Machine-learning estimates, not calculations

TaSb2 (001) [C2/m] on LaBi (100) [Fm-3m]; estimated r2SCAN+rVV10; W_sep 1.53 J/m^2
C2221 Y3TaO7(010) on Fm-3m RbI(100); estimated r2SCAN+rVV10; W_sep 0.57 J/m^2
Na2S (111) [Fm-3m] on La2O2Te (102) [I4/mmm]; estimated r2SCAN+rVV10; W_sep 0.57 J/m^2
Pt2Ge (10-11) [P-62m] on InI (010) [Cmcm]; estimated r2SCAN+rVV10 (remark: this method failed a lab check: work of separation); W_sep 1.2 J/m^2
Ta2GaC (0001) [P63/mmc] on YSF (0001) [P63/mmc]; estimated r2SCAN+rVV10 (remark: this method failed a lab check: work of separation); W_sep 1.24 J/m^2
MoTe2 (0001) [P63/mmc] on MgB7 (001) [Imma]; estimated r2SCAN+rVV10; W_sep 0.46 J/m^2
TiGa3 (001) [I4/mmm] on Na (100) [Im-3m]; estimated r2SCAN+rVV10; W_sep 0.99 J/m^2
TaGe2 (0001) [P6222] on Nb4AlC3 (0001) [P63/mmc]; estimated r2SCAN+rVV10; W_sep 4.34 J/m^2
TiAl3 (112) [I4/mmm] on ZrS3 (001) [P21/m]; estimated r2SCAN+rVV10 (remark: this method failed a lab check: work of separation); W_sep 1.16 J/m^2
Ti2AlN (0001) [P63/mmc] on NiB (010) [Cmcm]; estimated r2SCAN+rVV10; W_sep 4.78 J/m^2
Os (0001) on top of Hf-terminated aluminium diboride-type HfB2 (0001); estimated r2SCAN+rVV10 (remark: this method has passed no lab check, and failed one on pairs that react); W_sep 5.87 J/m^2
I4/mmm Ba4As2O(001) on Pm-3m KMgF3(110); estimated r2SCAN+rVV10; W_sep 0.35 J/m^2
W2B (211) [I4/mcm] on Ag (100) [Fm-3m]; estimated r2SCAN+rVV10; W_sep 2.69 J/m^2
LaCu2 (10-11) [P6/mmm] on HfW2 (100) [Fd-3m]; estimated r2SCAN+rVV10; W_sep 3.49 J/m^2
GdSb (100) [Fm-3m] on Mo3B2 (201) [P4/mbm]; estimated r2SCAN+rVV10; W_sep 2.6 J/m^2
SrSn (111) [Cmcm] on MgGeP2 (110) [I-42d]; estimated r2SCAN+rVV10 (remark: this method failed a lab check: work of separation); W_sep 1.27 J/m^2
HfRu (111) [Pm-3m] on Ti (0001) [P63/mmc]; estimated r2SCAN+rVV10; W_sep 5.16 J/m^2
Zr3GeO8 (101) [I-42m] on Ar (100) [Fm-3m]; estimated r2SCAN+rVV10; W_sep 0.17 J/m^2
SiC (111)B [F-43m] on FeAs2 (001) [Pnnm]; estimated r2SCAN+rVV10; W_sep 2.85 J/m^2
Pr2O2S (0001) [P-3m1] on AgLaOS (001) [P4/nmm]; estimated r2SCAN+rVV10; W_sep 0.79 J/m^2
TaN (10-10) [P-62m] on NiTe2 (0001) [P-3m1]; estimated r2SCAN+rVV10; W_sep 1.9 J/m^2
RuAl (110) on top of Ta-terminated aluminium diboride-type TaB2 (0001); estimated r2SCAN+rVV10 (remark: this method has passed no lab check, and failed one on pairs that react); W_sep 5.27 J/m^2
PdCoO2 (0001) [R-3m] on CaMg2As2 (0001) [P-3m1]; estimated r2SCAN+rVV10 (remark: this method failed a lab check: work of separation); W_sep 2.64 J/m^2
Hf3Te2 (001) [I4/mmm] on MnAs (10-11) [P63/mmc]; estimated r2SCAN+rVV10; W_sep 0.57 J/m^2